{"compound": "Ba7Sb18Te16Pd8", "space_group": "P-1, no. 2", "system": "300 K", "method": "ML-r2SCAN+rVV10", "lattice thermal conductivity κ_pure of isotopically pure material [W m-1 K-1]": 0.5}
{"compound": "Ra2InO3F", "space_group": "P4/nmm", "system": "at 300 K", "method": "ML-r²SCAN", "lattice thermal conductivity κ_pure of isotopically pure material [W m-1 K-1]": 1.9}
{"compound": "HfSn11O24", "space_group": "Pmmm", "method": "ML-r²SCAN", "direction-averaged phonon thermal conductivity of the isotopically pure crystal at 300 K from the Boltzmann transport equation with r2SCAN [W m-1 K-1]": 30}
{"compound": "Sr3Ce2PuN6", "space_group": "C2/m, no. 12", "method": "ML-r²SCAN", "direction-averaged phonon thermal conductivity of the isotopically pure crystal at 300 K from the Boltzmann transport equation with r2SCAN [W m-1 K-1]": 5}